Estimates, from a fitted model

ML-estimated relative permittivity
LiCaVSe$_4$: 13
Zn3H4Mo2O11 (C2/c): 7.6
K$_2$P$_2$PbO$_7$: 15
SrLaScO$_4$: 24
PbSn$_{0.1}$Ti$_{0.9}$O$_3$: 130
CuV$_2$H$_8$CN$_2$O$_5$: 7.1
Ba$_2$YbNbCe$_{0.018}$O$_{5.996}$S$_{0.04}$: 35
P2S2O9: 5.7
Sr$_3$LuNb$_3$O$_{12}$: 34
TeS$_6$PbSe: 26
Y$_2$MoS$_6$: 14
TbGaO$_3$: 16
YMoO$_3$: 16
Sm2TiBi2O8: 65
MgNb$_2$GeO$_8$: 17
SrTaAsO$_2$: 41
IrF$_2$O: 8
Sr$_{0.6}$Ca$_{0.4}$F$_2$ (No. 225): 7.1
Ba$_{1.6}$Ca$_{0.4}$Ce$_{0.018}$HoNbO$_{6.036}$: 40
Mn$_2$Nb$_3$Fe$_5$O$_{15}$: 20
NiLa2Se4: 24
K1.13Bi0.87O3: 10
Ba$_{1.92}$Nd$_{0.04}$Ce$_{0.04}$Zn$_{0.25}$Mg$_{0.75}$Ge$_2$O$_7$: 9
Ba2Ho0.85Tb0.15NbCe0.018O6.036: 40